{"formula": "CaBi₂Se₄", "sg": "R3̄m", "case": "at 300 kelvin", "xc": "ML-r2SCAN+rVV10", "isotopically pure lattice thermal conductivity [W/(m K)]": 2.51}